These calculated values have been blurred a little, so none is exact

monoclinic ZrO2 [P21/c], complex of Cl in place of one O atom and a N atom occupying an O site / approximate HSE06 (remark: at or just beyond a band edge in HSE06) / E(-1/-2) − E_VBM 6.07 eV
beta-Ga2O3 [C2/m], Fe in place of one Ga atom next to a H_i interstitial / approximate HSE06 / transition level above valence band (+2/+1) 0.48 eV